Sc2Rh3CuSi4 (P-4m2) was studied in ML-r²SCAN, where its imaginary permittivity ε″ at 633 nm equals 12.1.
Within ML-r²SCAN, AuMo2 (Pnnm) is found to have an imaginary permittivity ε″ at 633 nm of 32.7.
Within ML-r²SCAN, RhZn (P4/mmm, #123) is found to have an imaginary permittivity ε″ at 633 nm of 12.3.
Within ML-r²SCAN, Lu₃SeS₂ (P3̄m1, #164) is found to have an imaginary permittivity ε″ at 633 nm of 3.2.
La₂Zn₂Nb₃ (Cmcm, #63) was studied in ML-r²SCAN, where its imaginary permittivity ε″ at 633 nm equals 26.1.
Ni₈La₂Sb (C2/m, #12) was studied in ML-r²SCAN, where its imaginary permittivity ε″ at 633 nm equals 19.8.
SrInIrPd (F4̄3m, #216) was studied in ML-r²SCAN, where its imaginary permittivity ε″ at 633 nm equals 14.4.
Zn₄In₂Ga₅ (P4mm, #99) was studied in ML-r²SCAN, where its imaginary permittivity ε″ at 633 nm equals 25.8.
ScCo3Ru4 (Pmmm) was studied in ML-r²SCAN, where its imaginary permittivity ε″ at 633 nm equals 33.4.
Zr3Pb6F13 (P1) was studied in ML-r2SCAN+rVV10, where its imaginary permittivity ε″ at 633 nm equals 4.4.
Within ML-r²SCAN, FePd₆Au (Fm3̄m, #225) is found to have an imaginary permittivity ε″ at 633 nm of 22.3.
BaMo₂Ge₂ (I4/mmm, #139) was studied in ML-r²SCAN, where its imaginary permittivity ε″ at 633 nm equals 19.1.
NaZrSe₂ (I4₁/amd, #141) was studied in ML-r2SCAN+rVV10, where its imaginary permittivity ε″ at 633 nm equals 1.4.
Within ML-r²SCAN, Mn₂CuAl (Pmmm, #47) is found to have an imaginary permittivity ε″ at 633 nm of 18.0.
Ni₃Ag₂Au (P3̄m1, #164) was studied in ML-r²SCAN, where its imaginary permittivity ε″ at 633 nm equals 15.4.
Within ML-r²SCAN, ZrTa₃Mn₄ (P4/mmm, #123) is found to have an imaginary permittivity ε″ at 633 nm of 31.7.
Within ML-r²SCAN, Ti5Ge2Te2 (Cmce) is found to have an imaginary permittivity ε″ at 633 nm of 13.9.
SbSn₃Te₄ (R3̄m, #166) was studied in ML-r2SCAN+rVV10, where its imaginary permittivity ε″ at 633 nm equals 33.9.
Within ML-r²SCAN, Sc₆Ga₅Al (Immm, #71) is found to have an imaginary permittivity ε″ at 633 nm of 29.2.
Mn₃Si₂Bi₃W₄ (P4/mmm, #123) was studied in ML-r²SCAN, where its imaginary permittivity ε″ at 633 nm equals 26.2.
Within ML-r²SCAN, ScNiAl₅ (P4/mmm, #123) is found to have an imaginary permittivity ε″ at 633 nm of 24.5.
Ba₃PdIn₂ (C2/c, #15) was studied in ML-r²SCAN, where its imaginary permittivity ε″ at 633 nm equals 12.9.
Pd₈RhSb₂ (Immm, #71) was studied in ML-r²SCAN, where its imaginary permittivity ε″ at 633 nm equals 21.1.
YNi₃Sb₂ (C2/m, #12) was studied in ML-r²SCAN, where its imaginary permittivity ε″ at 633 nm equals 14.2.
Within ML-r²SCAN, Hf₂TaCu₆ (P6/mmm, #191) is found to have an imaginary permittivity ε″ at 633 nm of 30.6.
Ti₃Rh₅Sc₄ (Pm, #6) was studied in ML-r²SCAN, where its imaginary permittivity ε″ at 633 nm equals 19.8.
Ba₃FTi (Fmmm, #69) was studied in ML-r²SCAN, where its imaginary permittivity ε″ at 633 nm equals 10.2.
Ir₃Ge₂Se₂ (R3̄m, #166) was studied in ML-r²SCAN, where its imaginary permittivity ε″ at 633 nm equals 16.7.
Within ML-r²SCAN, ScRhIr₅SnB (Imm2, #44) is found to have an imaginary permittivity ε″ at 633 nm of 25.4.
Within ML-r²SCAN, Ti₂In₅Sn (Pbam, #55) is found to have an imaginary permittivity ε″ at 633 nm of 24.9.
Within ML-r2SCAN+rVV10, Ni₂InTe₃ (P3̄m1, #164) is found to have an imaginary permittivity ε″ at 633 nm of 22.3.
Within ML-r²SCAN, Pt₄SnZn₅ (P4/mmm, #123) is found to have an imaginary permittivity ε″ at 633 nm of 15.0.